formula & symmetry & functional & energy width ΔE of the hyperbolic window [eV] \\
\hline
Co7Ge3As4Se3 & P21/c & ML-r²SCAN & 0.00 \\